| compound | space group | method | bulk modulus [GPa] |
|---|---|---|---|
| Co2GaSb | C2/m | ML-r²SCAN | 123 |